Surrogate-model predictions

## hexagonal lanthanum oxide, Cr–Sc complex (Crᵢ–Sc_La)
ML-estimated HSE06 results
remark: shallow levels aren't counted
(+/0) charge transition level above the VBM: 3.73 eV

## sinoite (disilicon dinitride oxide), Hf–C complex (HfSi–CO)
ML-HSE06 results
remark: shallow levels aren't counted
acceptor ionization energy (0/−): 2.7 eV

## wurtzite GaN [P63mc], Be on Ga's site next to interstitial N
estimated HSE06 results
remark: shallow levels aren't counted
(+/0) charge transition level above the VBM: 1.03 eV

## o-hafnium oxide [Pca2₁, orthorhombic], O–P complex (Oᵢ–P_O)
ML-predicted HSE06 results
remark: shallow levels aren't counted
(5+/3+) charge transition level above the VBM: 1.72 eV